Values estimated by a neural network for materials that may not exist.

[ML-HSE06] Br5 Ce1 Rb1 (C2/c): high-frequency dielectric constant = 3.46
[ML-HSE06] Ca2Cu(PO4)2 (C2/m): high-frequency dielectric constant = 2.74
[ML-HSE06] O7 Th2 Y2 (P2₁): high-frequency dielectric constant = 3.97
[ML-r2SCAN and r2SCAN+rVV10] Ge3SeS3 (P3m1): high-frequency dielectric constant = 8.6